## BiTlLi2Br6 (R-3, no. 148)
ML-r2SCAN+rVV10 shifted to the HSE06 gap results
direct absorption edge (α = 10 μm⁻¹): 3.89 eV